Machine-learning estimates, not calculations

At the ML-predicted r²SCAN+rVV10 level, the hexagonal BaAg5(0001)/rhombohedral AlF3(10-11) interface (remark: this method failed a lab check: work of separation) shows a work of separation of 0.67 J/m².

According to ML-predicted r²SCAN+rVV10, the B2 HoHg(111)/hexagonal HfB2(10-11) interface has a work of separation of 2.79 J/m².

According to ML-predicted r²SCAN+rVV10, Fm-3m SrTe(100) on Fm-3m PbTe(110) has a work of separation of 0.41 J/m².

According to ML-predicted r²SCAN+rVV10, the rhombohedral KNdS2(0001)/ε-GaSe(0001) interface has a work of separation of 0.18 J/m².

According to ML-predicted r²SCAN+rVV10, the B2 NdHg(110)/tetragonal CoPt(001) interface has a work of separation of 3.52 J/m².

According to ML-predicted r²SCAN+rVV10, I4/m Ti5Se4(110) on Pnma Ni2Si(101) has a work of separation of 1.88 J/m².

At the ML-predicted r²SCAN+rVV10 level, the cubic YPt3(110)/tetragonal TaAs(103) interface shows a work of separation of 3.23 J/m².

At the ML-predicted r²SCAN+rVV10 level, the trigonal Ta2C(01-11)/tetragonal Mo2N(100) interface shows a work of separation of 4.17 J/m².

According to ML-predicted r²SCAN+rVV10, the cubic CoSi(111)/H-phase Ti2AlN(0001) interface has a work of separation of 5.35 J/m².

At the ML-predicted r²SCAN+rVV10 level, the CrB-type NiB(111)/orthorhombic TcP3(100) interface (remark: this method failed a lab check: work of separation) shows a work of separation of 2.22 J/m².

According to ML-predicted r²SCAN+rVV10, the cubic LuS(100)/cubic PbS(100) interface (remark: this method failed a lab check: work of separation) has a work of separation of 1.09 J/m².

According to ML-predicted r²SCAN+rVV10, the trigonal Hf2N2S(0001)/cubic Rb2Te(111) interface has a work of separation of 0.27 J/m².

At the ML-predicted r²SCAN+rVV10 level, P63/mcm Sc5Si3(10-10) on P6/mmm LaZn5(10-10) shows a work of separation of 2.6 J/m².

At the ML-predicted r²SCAN+rVV10 level, the α-Ti3SiC2(0001)/6H SiC(0001)B interface (remark: this method failed a lab check: work of separation) shows a work of separation of 6.31 J/m².

According to ML-predicted r²SCAN+rVV10, the fcc Cu(110)/tetragonal MoSi2(101) interface has a work of separation of 3.27 J/m².

According to ML-predicted r²SCAN+rVV10, the stannite-type Ag2ZnSnS4(001)/cubic ZnAl2O4(100) interface has a work of separation of 0.95 J/m².

At the ML-predicted r²SCAN+rVV10 level, Pm-3m TiRu(110) on P42/mnm MgH2(101) (remark: this method failed a lab check: work of separation) shows a work of separation of 2.47 J/m².

According to ML-predicted r²SCAN+rVV10, P-62m TaN(11-20) on P212121 BaGeO3(001) (remark: this method failed a lab check: work of separation) has a work of separation of 0.92 J/m².

According to ML-predicted r²SCAN+rVV10, the α-Tl(0001)/orthorhombic RuP2(010) interface (remark: this method failed a lab check: work of separation) has a work of separation of 1.21 J/m².

According to ML-predicted r²SCAN+rVV10, the cubic K2SiF6(111)/trigonal MgI2(0001) interface has a work of separation of 0.16 J/m².

At the ML-predicted r²SCAN+rVV10 level, the orthorhombic YGe3(010)/trigonal CaZn2P2(0001) interface (remark: this method failed a lab check: work of separation) shows a work of separation of 1.43 J/m².

At the ML-predicted r²SCAN+rVV10 level, the tetragonal Mo2N(100)/anti-ThCr2Si2-type Gd2BiO2(103) interface shows a work of separation of 2.1 J/m².

According to ML-predicted r²SCAN+rVV10, the orthorhombic perovskite YScO3(100)/PbFCl-type LaSF(101) interface has a work of separation of 1.22 J/m².

According to ML-predicted r²SCAN+rVV10, Fm-3m Pt(111) on Pm-3m LaSn3(100) has a work of separation of 3.48 J/m².

According to ML-predicted r²SCAN+rVV10, the tetragonal Ti3Ge(110)/chalcopyrite-type CuPN2(110) interface (remark: this method failed a lab check: work of separation) has a work of separation of 3.1 J/m².

According to ML-predicted r²SCAN+rVV10, the orthorhombic Bi2SiO5(100)/t-ZrO2(100) interface has a work of separation of 1.61 J/m².

At the ML-predicted r²SCAN+rVV10 level, the tetragonal Sn(110)/NaCl-type KH(100) interface (remark: this method failed a lab check: work of separation) shows a work of separation of 0.38 J/m².

According to ML-predicted r²SCAN+rVV10, Ni(001) on KCl(001) (rock salt structure) (remark: this method failed a lab check: a work of adhesion's change between two substrates) has a work of separation of 0.49 J/m².

According to ML-predicted r²SCAN+rVV10, the trigonal Zr5Te6(10-11)/β-ThCl4(101) interface (remark: this method failed a lab check: work of separation) has a work of separation of 0.35 J/m².

At the ML-predicted r²SCAN+rVV10 level, the tetragonal TiAl(110)/cubic Ir(111) interface shows a work of separation of 5.3 J/m².

According to ML-predicted r²SCAN+rVV10, the C49 HfGe2(010)/hexagonal C(0001) interface has a work of separation of 0.62 J/m².

According to ML-predicted r²SCAN+rVV10, P4/mmm TiAl(110) on Pnma Ru2Si(001) has a work of separation of 4.08 J/m².